Predictions of a model fitted to DFT (not first-principles results):

We ran ML-r2SCAN on orthorhombic Ca2 O1 Se1 (010) [Pmmn] (from the bulk band edges) and found that its ionization potential is 4.15 eV.